| compound | functional | remark | conduction band step from In₀.₉₃₇₅Ga₀.₀₆₂₅As₀.₅₆₂₅P₀.₄₃₇₅ to ZnSe [eV] |
|---|---|---|---|
| In₀.₉₃₇₅Ga₀.₀₆₂₅As₀.₅₆₂₅P₀.₄₃₇₅/ZnSe interface on InAs₀.₀₆₂₅P₀.₉₃₇₅(001) | ML-HSE06 with spin–orbit coupling | this method failed a lab check | 0.55 |